About these data: all values are estimated by a machine-learned model of the named method and are neither calculated nor measured. Some random noise has been added.

The entry for an interface between PdSi and Ge(111) containing S substituting for Ge (remark: an idealized interface) records the estimated r2SCAN best-site segregation energy as -2.0 eV.
Turning to a vacancy decorated with one P on adjacent substitutional sites in germanium after capturing an interstitial Mo atom, the estimated HSE06 capture energy (drop in energy on adding one neutral interstitial to the neutral cluster) amounts to 3.2 eV.
The estimated r2SCAN result for the best-site segregation energy of an interface between Sb (arsenic type) and Si(001) containing an interstitial W atom (remark: an idealized interface) is -0.6 eV.
Next is the Sb/Si(110) heterointerface hosting the Ni_i defect (remark: an idealized interface), where estimated r2SCAN puts the interfacial segregation energy (energy at the preferred interface site, taking the semiconductor interior as zero) at about -0.1 eV.
For reference, the estimated r2SCAN interface segregation energy (referenced to the dopant inside the semiconductor, negative if the best interface site attracts it) for the Mo3Ge/Si(001) interface with the B-on-Si substitution (remark: an idealized interface) is -0.4 eV.
Using estimated r2SCAN, we find that the relaxed separation energy per unit area for Ni(111) on corundum-type Al2O3(11-20) with 7.0 H atoms per square nanometre trapped beneath the film (remark: not checked against measurements) is 0.7 J/m2.
Within estimated r2SCAN, the relaxed separation work (lower of the values for leaving the impurity on the film or on the substrate) for a film of Sn(100) on ZnWO4(010) (wolframite structure) with a sheet density of 5.5e14 N atoms per cm² at the interface (remark: not checked against measurements) comes to 0.34 J/m2.
As for Zn substituting for Si located at the Si(111)/CoSi2 boundary (remark: an idealized interface), the segregation energy (best interface site versus semiconductor bulk, negative values favour pile-up) with estimated r2SCAN comes out at -1.07 eV.
